Surrogate-model predictions

BAs(110) covered by Pb(100)
functional: surrogate r2SCAN+rVV10
remark: this method failed a lab check: work of separation
work of separation: 0.8 J/m²

Ca(001) coating on TiAl-terminated Ti₃AlN(001) (antiperovskite type)
functional: surrogate r2SCAN+rVV10
remark: this method has passed no lab check, and failed one on pairs that react
work of separation: 1.48 J/m²

CoAl(110) coating on BN(0001) (layered boron nitride structure)
functional: surrogate r2SCAN+rVV10
remark: this method failed its lab check
work of separation: 0.23 J/m²

Nb₂B₃(111) covered by TiRu(100)
functional: surrogate r2SCAN+rVV10
work of separation: 4.32 J/m²

Ni₂Si(100) covered by Rh₂P(100)
functional: surrogate r2SCAN+rVV10
work of separation: 4.43 J/m²

Pd₃Sn(111) covered by BaAg₅(0001)
functional: surrogate r2SCAN+rVV10
work of separation: 2.29 J/m²

Hf₃Al₃C₅(0001) covered by PtSn(101̄0)
functional: surrogate r2SCAN+rVV10
work of separation: 2.43 J/m²

CoAl(100) covered by Na(111)
functional: surrogate r2SCAN+rVV10
work of separation: 1.47 J/m²

P63/mmc BN(0001) on Pnnm InS(010)
functional: surrogate r2SCAN+rVV10
work of separation: 0.23 J/m²

NbAs₂(201̄) covered by TaAs(001)
functional: surrogate r2SCAN+rVV10
work of separation: 3.38 J/m²

PdSb₂(111) covered by TaB(111)
functional: surrogate r2SCAN+rVV10
work of separation: 2.96 J/m²

AuZn(111) covered by Na(111)
functional: surrogate r2SCAN+rVV10
work of separation: 1.58 J/m²

P63/mmc TaS2(0001) on Pnma Cr3C2(100)
functional: surrogate r2SCAN+rVV10
work of separation: 2.59 J/m²

monoclinic ZrO₂(111̄) covered by Ta(100)
functional: surrogate r2SCAN+rVV10
remark: this method failed a lab check: work of separation
work of separation: 2.46 J/m²

Cu₂O(110) covered by PbSe(110)
functional: surrogate r2SCAN+rVV10
work of separation: 1.43 J/m²

tetragonal YSi₂(103) covered by Pt(100)
functional: surrogate r2SCAN+rVV10
work of separation: 4.97 J/m²

Im-3m W(110) on Fm-3m PtSn2(111)
functional: surrogate r2SCAN+rVV10
work of separation: 2.52 J/m²

Cu(100) covered by SmRh(110)
functional: surrogate r2SCAN+rVV10
work of separation: 2.96 J/m²

ScGe(001) covered by NiGe(101)
functional: surrogate r2SCAN+rVV10
work of separation: 2.37 J/m²

LuNiSb(110) covered by PbS(110)
functional: surrogate r2SCAN+rVV10
work of separation: 2.13 J/m²

TlInTe₂(110) covered by MgSiAs₂(110)
functional: surrogate r2SCAN+rVV10
work of separation: 0.97 J/m²

CuPd(110) coating on RuB₂(110) (ruthenium diboride type)
functional: surrogate r2SCAN+rVV10
remark: this method has passed no lab check, and failed one on pairs that react
work of separation: 3.68 J/m²

ZrSiO₄(100) covered by KAuO₂(011)
functional: surrogate r2SCAN+rVV10
work of separation: 0.75 J/m²

Cu(001) coating on LiGaO₂(100) (β-NaFeO2 type)
functional: surrogate r2SCAN+rVV10
remark: this method failed a lab check: a work of adhesion's change between two substrates
work of separation: 1.76 J/m²

Cu(100) covered by Hf₂Te(100)
functional: surrogate r2SCAN+rVV10
work of separation: 2.3 J/m²

Ru₂Si(001) covered by IrO₂(110)
functional: surrogate r2SCAN+rVV10
work of separation: 3.08 J/m²

CuAu(110) covered by RuAl(100)
functional: surrogate r2SCAN+rVV10
work of separation: 3.64 J/m²

Ga(001) covered by AuSn(0001)
functional: surrogate r2SCAN+rVV10
work of separation: 1.99 J/m²

R-3m RbLaO2(10-14) on Cmce P(010)
functional: surrogate r2SCAN+rVV10
work of separation: 0.47 J/m²

Cr(110) coating on HfGeO₄(001) (scheelite type)
functional: surrogate r2SCAN+rVV10
remark: this method failed a lab check: a work of adhesion's change between two substrates
work of separation: 2.53 J/m²

NaI(100) covered by NbAs₂(101̄)
functional: surrogate r2SCAN+rVV10
remark: this method failed a lab check: work of separation
work of separation: 0.29 J/m²

Co(0001) coating on Cu₂O(111) (cuprite type)
functional: surrogate r2SCAN+rVV10
remark: this method failed a lab check: a work of adhesion's change between two substrates
work of separation: 2.32 J/m²